Surrogate-model predictions

## NbGe₂ (101̄0) [P6₂22] deposited on MoO₂ (100) [P4₂/mnm]
estimated r2SCAN+rVV10 results
W_sep: 1.66 J/m^2

## IrGe (101) [Pnma] deposited on SrMg (110) [Pm3̄m]
estimated r2SCAN+rVV10 results
W_sep: 2.46 J/m^2

## MgTe₂ (110) [Pa3̄] deposited on YN (100) [Fm3̄m]
estimated r2SCAN+rVV10 results
W_sep: 0.91 J/m^2

## Li₂PdO₂ (011) [Immm] deposited on ScAlN₂ (100) [Pmc2₁] [wurtzite (11-20)]
estimated r2SCAN+rVV10 results
W_sep: 1.26 J/m^2

## Pt (110) [Fm3̄m] deposited on Ca₂Ge (001) [Pnma]
estimated r2SCAN+rVV10 results
remark: this method failed a lab check: work of separation
W_sep: 3.63 J/m^2

## Ta (100) [Im3̄m] deposited on MnGa (001) [P4/mmm]
estimated r2SCAN+rVV10 results
W_sep: 4.03 J/m^2

## Pt (001)–W₂C (101) (ζ-Fe2N type) interface
estimated r2SCAN+rVV10 results
remark: this method has passed no lab check, and failed one on pairs that react
W_sep: 4.91 J/m^2

## Co (111) [Fm3̄m] deposited on Ag₃PS₄ (100) [Pmn2₁]
estimated r2SCAN+rVV10 results
remark: this method failed a lab check: work of separation
W_sep: 1.59 J/m^2

## NdZn (100) [Pm3̄m] deposited on NdTe (100) [Fm3̄m]
estimated r2SCAN+rVV10 results
W_sep: 1.42 J/m^2

## K (110) [Im3̄m] deposited on Nb₃Ge (110) [Pm3̄n]
estimated r2SCAN+rVV10 results
W_sep: 1.17 J/m^2

## SrCO₃ (001) [Pnma] deposited on SiC (111)A [F4̄3m]
estimated r2SCAN+rVV10 results
W_sep: 1.37 J/m^2

## Pm-3m YB6(110) on Pnma TiSi(001)
estimated r2SCAN+rVV10 results
W_sep: 2.43 J/m^2

## TaN (101̄0) [P6̄m2] deposited on CuGaTe₂ (110) [I4̄2d]
estimated r2SCAN+rVV10 results
remark: this method failed a lab check: work of separation
W_sep: 0.48 J/m^2

## P-3m1 ZrSe2(0001) on P63/m Si3N4(0001)
estimated r2SCAN+rVV10 results
W_sep: 0.49 J/m^2

## LaCu₂ (0001) [P6/mmm] deposited on BaAg₅ (0001) [P6/mmm]
estimated r2SCAN+rVV10 results
W_sep: 2.08 J/m^2

## Fddd TiSi2(111) on Fm-3m CsH(110)
estimated r2SCAN+rVV10 results
remark: this method failed a lab check: work of separation
W_sep: 0.65 J/m^2

## Fm-3m MgS(100) on Fm-3m Ar(100)
estimated r2SCAN+rVV10 results
W_sep: 0.16 J/m^2

## LaB₆ (111) [Pm3̄m] deposited on B₁₃C₂ (0001) [R3̄m]
estimated r2SCAN+rVV10 results
W_sep: 3.58 J/m^2

## Co₂B (110) [I4/mcm] deposited on CuAu₃ (110) [Pm3̄m]
estimated r2SCAN+rVV10 results
W_sep: 3.23 J/m^2

## F-43m ZnSe(110) on C2/m Ca3V2O8(201)
estimated r2SCAN+rVV10 results
W_sep: 0.55 J/m^2

## P-3m1 ZrS2(0001) on R-3m Bi2Te2Se(0001)
estimated r2SCAN+rVV10 results
W_sep: 0.24 J/m^2

## Ni₅Ge₃ (100) [C2] deposited on InTe (110) [Fm3̄m]
estimated r2SCAN+rVV10 results
W_sep: 1.78 J/m^2

## TaSe₃ (001) [P2₁/m] deposited on MgSiN₂ (010) [Pna2₁]
estimated r2SCAN+rVV10 results
remark: this method failed a lab check: work of separation
W_sep: 0.55 J/m^2

## I-42m NiSi3P4(102) on P2/c MgWO4(110)
estimated r2SCAN+rVV10 results
W_sep: 0.84 J/m^2

## ZrO₂ (111) [Fm3̄m] deposited on KMgF₃ (110) [Pm3̄m]
estimated r2SCAN+rVV10 results
W_sep: 0.85 J/m^2

## Bi₄Se₃ (0001) [R3̄m] deposited on InTe (111) [Fm3̄m]
estimated r2SCAN+rVV10 results
W_sep: 0.66 J/m^2

## Sc₃InN (100) [Pm3̄m] deposited on KBr (100) [Fm3̄m]
estimated r2SCAN+rVV10 results
remark: this method failed a lab check: work of separation
W_sep: 0.68 J/m^2

## NbPd₃ (112) [I4/mmm] deposited on LaMg₃ (110) [Fm3̄m]
estimated r2SCAN+rVV10 results
W_sep: 2.95 J/m^2

## Pd (001)–ReB₂ (101̄0) (rhenium diboride type) interface
estimated r2SCAN+rVV10 results
remark: this method has passed no lab check, and failed one on pairs that react
W_sep: 4.78 J/m^2

## Pt₃Te₄ (0001) [R3̄m] deposited on TaN (112̄0) [P6̄2m]
estimated r2SCAN+rVV10 results
W_sep: 0.47 J/m^2

## Mo₃Ga (100) [Pm3̄n] deposited on Mg (0001) [P6₃/mmc]
estimated r2SCAN+rVV10 results
W_sep: 2.44 J/m^2

## MgAu (111) [Pm3̄m] deposited on PdS₂ (001) [Pbca]
estimated r2SCAN+rVV10 results
remark: this method failed a lab check: work of separation
W_sep: 0.93 J/m^2